At the ML-r²SCAN+rVV10 level, amorphous In55Sn22Ge13Zn10 oxide (remark: a learned potential made the glass) shows a density of 6.4 g/cm^3.
According to ML-r²SCAN+rVV10, amorphous Sb54Te42Se4 (remark: a learned potential made the glass) has a density of 5.9 g/cm^3.
At the ML-r²SCAN+rVV10 level, amorphous Sn12Ge13Se75 (remark: a learned potential made the glass) shows a density of 4.5 g/cm^3.
At the ML-r²SCAN+rVV10 level, amorphous (TiO2)0.63(SiO2)0.37 (remark: a learned potential made the glass) shows a density of 3.1 g/cm^3.
According to ML-r²SCAN+rVV10, amorphous Zn19Te81 (remark: a learned potential made the glass) has a density of 5.6 g/cm^3.
According to ML-r²SCAN, amorphous Fe57Sr35Zr8 (remark: a learned potential made the glass) has a density of 4.6 g/cm^3.
At the ML-r²SCAN level, amorphous W53Mo17B20N10 (remark: a learned potential made the glass) shows a density of 14.9 g/cm^3.
According to ML-r²SCAN+rVV10, amorphous B66Ca34 oxynitride with 24% N (remark: a learned potential made the glass) has a density of 2.5 g/cm^3.
At the ML-r²SCAN+rVV10 level, amorphous Hf59Nb31Al10 oxide (remark: a learned potential made the glass) shows a density of 7.3 g/cm^3.
At the ML-r²SCAN level, amorphous Ca56Al44 (remark: a learned potential made the glass) shows a density of 2.1 g/cm^3.
At the ML-r²SCAN+rVV10 level, amorphous (In2O3)0.562(MgO)0.297(SnO2)0.141 (remark: a learned potential made the glass) shows a density of 6.3 g/cm^3.
At the ML-r²SCAN+rVV10 level, amorphous (TeO2)0.667(P2O5)0.333 (remark: a learned potential made the glass) shows a density of 4.4 g/cm^3.
According to ML-r²SCAN, amorphous Cu55Ti14Ni10N21 (remark: a learned potential made the glass) has a density of 7.2 g/cm^3.
According to ML-r²SCAN+rVV10, amorphous (SiO2)0.631(WO3)0.299(In2O3)0.07 (remark: a learned potential made the glass) has a density of 3.8 g/cm^3.
According to ML-r²SCAN, amorphous Cu72Si21Y7 (remark: a learned potential made the glass) has a density of 7.3 g/cm^3.
At the ML-r²SCAN level, amorphous Fe67Si10B23 (remark: a learned potential made the glass) shows a density of 6.9 g/cm^3.
According to ML-r²SCAN, amorphous Ni48Cu36Mo16 (remark: a learned potential made the glass) has a density of 9.3 g/cm^3.
According to ML-r²SCAN+rVV10, amorphous (MgO)0.837(Ta2O5)0.163 (remark: a learned potential made the glass) has a density of 5.3 g/cm^3.
According to ML-r²SCAN, amorphous Fe44B33Cr23 (remark: a learned potential made the glass) has a density of 6.8 g/cm^3.
At the ML-r²SCAN+rVV10 level, amorphous (Ta2O5)0.587(GeO2)0.238(PbO)0.111(TiO2)0.063 (remark: a learned potential made the glass) shows a density of 7.0 g/cm^3.
According to ML-r²SCAN+rVV10, amorphous Ni51Ge49 oxide (remark: a learned potential made the glass) has a density of 4.8 g/cm^3.
According to ML-r²SCAN, amorphous Co71Ga7P22 (remark: a learned potential made the glass) has a density of 8.0 g/cm^3.
According to ML-r²SCAN+rVV10, amorphous Y43Te24Se33 (remark: a learned potential made the glass) has a density of 5.3 g/cm^3.
At the ML-r²SCAN+rVV10 level, amorphous Si0.51Mg0.44Y0.05O1.116N0.279 (remark: a learned potential made the glass) shows a density of 3.0 g/cm^3.